compound  theory  γ_int [J m⁻²]
Ta2B on BAs(001)  ML-r2SCAN meta-GGA  1.68
LaPd5–Si(110) interface  ML-r2SCAN meta-GGA  -1.08
HfSi2–c-BN(001) interface  ML-r2SCAN meta-GGA  2.50
ScB12–O-terminated diamond(100) interface  ML-r2SCAN meta-GGA  -3.61
ZrOs–Si(110) interface, with segregated Er  ML-r2SCAN meta-GGA  0.17
Pd3P–ZnSe(110) interface  ML-r2SCAN meta-GGA  0.98
AgZn–Ga2AsP(001) interface  ML-r2SCAN meta-GGA  0.81
Hf2Cu on InGaP2(001)  ML-r2SCAN meta-GGA  -0.68